Approximate values from a learned model for real and hypothetical materials.

formula	space group	theory	predicted band gap Eg [eV]
YVSi	P4/nmm, no. 129	ML-r2SCAN	0.00
LiCaSn	P6₃/mmc, no. 194	ML-r2SCAN	0.00